crystal	method	remark	formation energy [eV/atom]
amorphous Sb80Al14Ti6 oxide	ML-r2SCAN	a learned potential made the glass	-2.00
a-Nb–Ti–Si–O–N (13.7 at.% Nb, 13.3 at.% Ti, 7.2 at.% Si, 46.7 at.% O and 19.1 at.% N)	ML-r2SCAN	a learned potential made the glass	-2.18
a-SiSbTeSe (atomic ratio Si:Sb:Te:Se = 16:9:35:40)	ML-r²SCAN+D3	a learned potential made the glass	-0.14
a-Si–La–Al–O (27.3 at.% Si, 5.5 at.% La, 1.7 at.% Al and 65.5 at.% O)	ML-r2SCAN	a learned potential made the glass	-3.06
a-Ge–Al–O (31.4 at.% Ge, 2.4 at.% Al and 66.3 at.% O)	ML-r2SCAN	a learned potential made the glass	-2.16
a-La–Si–Mg–O (21.1 at.% La, 11.3 at.% Si, 6.6 at.% Mg and 60.9 at.% O)	ML-r2SCAN	a learned potential made the glass	-3.40
a-Ca–Ta–Sc–Si–O (13.9 at.% Ca, 13.9 at.% Ta, 5.5 at.% Sc, 3.3 at.% Si and 63.4 at.% O)	ML-r2SCAN	a learned potential made the glass	-3.20
amorphous Si53Al28Y14Ti5 oxynitride with 35% N	ML-r2SCAN	a learned potential made the glass	-2.40
amorphous Al oxynitride with 11% N	ML-r2SCAN	a learned potential made the glass	-2.86
a-AlGeS (atomic ratio Al:Ge:S = 14:40:46)	ML-r²SCAN+D3	a learned potential made the glass	-0.43
a-GeSiSe (atomic ratio Ge:Si:Se = 32:16:52)	ML-r²SCAN+D3	a learned potential made the glass	-0.18
amorphous Si57Sc35Sr8 oxynitride with 6% N	ML-r2SCAN	a learned potential made the glass	-3.09
a-GaGeAsS (atomic ratio Ga:Ge:As:S = 16:16:21:47)	ML-r²SCAN+D3	a learned potential made the glass	-0.31
a-GaGeTeSe (atomic ratio Ga:Ge:Te:Se = 15:12:17:56)	ML-r²SCAN+D3	a learned potential made the glass	-0.24
amorphous As66Sr34 oxynitride with 5% N	ML-r2SCAN	a learned potential made the glass	-2.24
amorphous Sb15Ge5Se80	ML-r²SCAN+D3	a learned potential made the glass	-0.03
a-GaTeS (atomic ratio Ga:Te:S = 21:74:5)	ML-r²SCAN+D3	a learned potential made the glass	-0.12
a-Si–Ta–O (21.9 at.% Si, 9.8 at.% Ta and 68.3 at.% O)	ML-r2SCAN	a learned potential made the glass	-2.93
a-GeSiS (atomic ratio Ge:Si:S = 9:10:81)	ML-r²SCAN+D3	a learned potential made the glass	-0.23
amorphous Mg39Ti35Si26 oxide	ML-r2SCAN	a learned potential made the glass	-2.98
a-GeSbSe (atomic ratio Ge:Sb:Se = 17:26:57)	ML-r²SCAN+D3	a learned potential made the glass	-0.15
amorphous In43Sr42Sb15 oxide	ML-r2SCAN	a learned potential made the glass	-2.33
a-Al–Sc–Ti–Si–O (23.9 at.% Al, 7.7 at.% Sc, 4.6 at.% Ti, 2.3 at.% Si and 61.4 at.% O)	ML-r2SCAN	a learned potential made the glass	-3.22
a-GaSe (atomic ratio Ga:Se = 14:86)	ML-r²SCAN+D3	a learned potential made the glass	-0.12
a-Si–Mg–O–N (33.4 at.% Si, 4.1 at.% Mg, 45.6 at.% O and 16.9 at.% N)	ML-r2SCAN	a learned potential made the glass	-2.32
amorphous Mg50Si39Y11 oxide	ML-r2SCAN	a learned potential made the glass	-3.04
a-GaGeSiTeS (atomic ratio Ga:Ge:Si:Te:S = 4:18:10:46:22)	ML-r²SCAN+D3	a learned potential made the glass	-0.16
a-Si–Ti–Sc–O–N (21.8 at.% Si, 9.6 at.% Ti, 5.5 at.% Sc, 47.3 at.% O and 15.8 at.% N)	ML-r2SCAN	a learned potential made the glass	-2.53
a-Si–Ti–Pb–O–N (23.7 at.% Si, 7.9 at.% Ti, 4.3 at.% Pb, 57.7 at.% O and 6.4 at.% N)	ML-r2SCAN	a learned potential made the glass	-2.66
amorphous Si59Mg24Al17 oxide	ML-r2SCAN	a learned potential made the glass	-2.95
a-Ta–Si–Y–O–N (17.4 at.% Ta, 13.5 at.% Si, 4.6 at.% Y, 38.7 at.% O and 25.8 at.% N)	ML-r2SCAN	a learned potential made the glass	-2.20
a-SiTe (atomic ratio Si:Te = 47:53)	ML-r²SCAN+D3	a learned potential made the glass	0.02